Surrogate-model predictions

compound	functional	remark	work of separation [J/m²]
Fm-3m NiSi2(111) on Pm-3m ZrRu(100)	ML-predicted r2SCAN+rVV10	-	4.6
Cmcm HfGe2(010) on I41/amd YSi2(103)	ML-predicted r2SCAN+rVV10	-	2.3
tetragonal Fe2B (101) grown on WC-type ZrTe (11-20)	ML-predicted r2SCAN+rVV10	-	2.4
P6/mmm ThNi2(10-10) on P213 PdGa(110)	ML-predicted r2SCAN+rVV10	-	3.7
tetragonal TaO2 (110) grown on hexagonal Ni3N (11-21)	ML-predicted r2SCAN+rVV10	-	2.1
Pnma Bi2S3(100) on R-3m BaSiF6(11-20)	ML-predicted r2SCAN+rVV10	-	0.2
tetragonal Ta2Ni (211) grown on cubic ScS (100)	ML-predicted r2SCAN+rVV10	-	2.4
C15 NdMg2 (111) grown on hexagonal FeSn (10-10)	ML-predicted r2SCAN+rVV10	-	2.4
Cmce CoGe2(110) on I-42m Cu2CdSiTe4(103)	ML-predicted r2SCAN+rVV10	this method failed a lab check: work of separation	1.5
fcc Cu (111) grown on orthorhombic MoP2 (010)	ML-predicted r2SCAN+rVV10	-	2.1
cubic YPd3 (110) grown on cubic MgRh2O4 (110)	ML-predicted r2SCAN+rVV10	this method failed a lab check: work of separation	3.8
tetragonal LuVO4 (110) grown on orthorhombic Li2PdO2 (011)	ML-predicted r2SCAN+rVV10	-	0.5
tetragonal MgH2 (110) grown on hexagonal MoSe2 (0001)	ML-predicted r2SCAN+rVV10	-	0.3
Fm-3m LaTe(100) on Pa-3 MgSe2(100)	ML-predicted r2SCAN+rVV10	this method failed a lab check: work of separation	1.6
bcc Ta (110) grown on monoclinic Co2Al9 (001)	ML-predicted r2SCAN+rVV10	-	4.2
P4/mmm K2PdCl4(100) on Cmcm AgCuS(100)	ML-predicted r2SCAN+rVV10	-	0.3
Cmce BaSiN2(010) on Fm-3m LiBr(110)	ML-predicted r2SCAN+rVV10	-	0.4
Pnma PtSi(100) on C2/c NdNbO4(010)	ML-predicted r2SCAN+rVV10	this method failed a lab check: work of separation	1.2
Fm-3m Ni(111) on P63mc ZnO(10-10)	ML-predicted r2SCAN+rVV10	this method failed a lab check: work of separation	1.8
P6/mmm BaAg5(10-10) on Cmcm CrB(010)	ML-predicted r2SCAN+rVV10	-	2
cubic RuAl (100) grown on hexagonal Pd2Ge (10-10)	ML-predicted r2SCAN+rVV10	-	4.3
hexagonal Nb2GaC (0001) grown on cubic GaN (111)A	ML-predicted r2SCAN+rVV10	this method failed a lab check: work of separation	5.1
L10 MnPt (001) grown on trigonal NiTe2 (0001)	ML-predicted r2SCAN+rVV10	-	2.1
Al3Sc (111) deposited on Li-terminated LiAlO2 (101)	ML-predicted r2SCAN+rVV10	this method failed a lab check: a work of adhesion's change between two substrates	0.9
P63/mmc Mg(0001) on P4/mmm MnPt(110)	ML-predicted r2SCAN+rVV10	-	2.8
Fdd2 Y3Ge5(010) on P42/mnm TaO2(110)	ML-predicted r2SCAN+rVV10	-	2
cubic Ir (111) grown on trigonal AgScSe2 (10-12)	ML-predicted r2SCAN+rVV10	this method failed a lab check: work of separation	1.9
Fm-3m Ni(100) on Pnnm In4Se3(010)	ML-predicted r2SCAN+rVV10	this method failed a lab check: work of separation	1.8
orthorhombic Sr2PdO3 (001) grown on tetragonal CuGaSe2 (110)	ML-predicted r2SCAN+rVV10	-	0.6
monoclinic Ni3Sn4 (001) grown on cubic NbO (100)	ML-predicted r2SCAN+rVV10	-	2.8
SiC (110) (F-43m) grown on antifluorite Na2Te (110)	ML-predicted r2SCAN+rVV10	-	0.9
hexagonal Tc (10-11) grown on tetragonal MoO2 (001)	ML-predicted r2SCAN+rVV10	-	3.1